Estimated by a model fitted to DFT

P3121 AlAsO4(0001) on Fm-3m K2SiF6(111); ML-r²SCAN+rVV10; separation work 0.6 J/m^2
CuPd(110)/MoSi2(110) stack; ML-r²SCAN+rVV10 (remark: this method has passed no lab check, and failed one on pairs that react); ideal work of separation (W_sep) 3.8 J/m^2
AuSn(10-11) on BaNb4O6(001); ML-r²SCAN+rVV10; separation work 1 J/m^2
Pm-3m VIr3(100) on Pm-3m NiAl(110); ML-r²SCAN+rVV10; separation work 4.7 J/m^2
PtS2(0001) on BeSe(111)A; ML-r²SCAN+rVV10; separation work 0.6 J/m^2
ZrGeTe4(010) on Rb2PtS2(011); ML-r²SCAN+rVV10; separation work 0.3 J/m^2
fcc Co(110) on Mg2Sn(110); ML-r²SCAN+rVV10 (remark: this method failed a lab check: work of separation); separation work 2.3 J/m^2
Bi2O2Se(101) on Bi2GeTe4(0001); ML-r²SCAN+rVV10; separation work 0.3 J/m^2